Machine-learning estimates, not calculations

Task: estimate the ML-HSE06 result for the Hf_O-La_Hf complex in monoclinic HfO2 (P21/c).
Answer: energy lowering upon pairing, Hf_O(+4) + La_Hf(-1) → Hf_O–La_Hf(+3) 1.72 eV

Q: What does ML-estimated HSE06 give for the Ga_Si-Sn_C complex in 4H-SiC (P63mc)?
A: The energy released by the reaction Ga_Si(-1) + Sn_C(+1) → Ga_Si–Sn_C(0) is 0.8 eV.

Task: estimate the ML-predicted HSE06 result for a complex of substitutional F on the O sublattice and interstitial Cu in α-Al2O3 (remark: shallow levels aren't counted).
Answer: transition level for +3/+2 relative to the VBM 2.27 eV